Surrogate-model predictions

When a TaB(010)/HfO2(010) (Pbca) junction is calculated with ML-predicted r2SCAN+rVV10 (remark: this method failed a lab check: work of separation), the work of separation is 3.22 J/m2. When a RuAl(110)/TmAu(110) junction is calculated with ML-predicted r2SCAN+rVV10, the work of separation is 3.4 J/m2. We ran ML-predicted r2SCAN+rVV10 on Pm-3m NbO(100) on I-42m Cu2HgSiTe4(001) (remark: this method failed a lab check: work of separation) and found that its work of separation is 2.78 J/m2. We ran ML-predicted r2SCAN+rVV10 on a Cd(10-10)/DyH2(110) junction and found that its work of separation is 1.18 J/m2. We ran ML-predicted r2SCAN+rVV10 on Imm2 Cu2SnTe3(010) on Pm-3n Mo3Ga(110) and found that its work of separation is 3.08 J/m2. When an YH2(111)/NdGa2(0001) junction is calculated with ML-predicted r2SCAN+rVV10, the work of separation is 1.64 J/m2. We ran ML-predicted r2SCAN+rVV10 on a Mo3Ge(100)/AlF3(01-12) junction (remark: this method failed a lab check: work of separation) and found that its work of separation is 0.87 J/m2. We ran ML-predicted r2SCAN+rVV10 on a monoclinic MoTe2(001)/CoSn2(100) junction and found that its work of separation is 0.58 J/m2.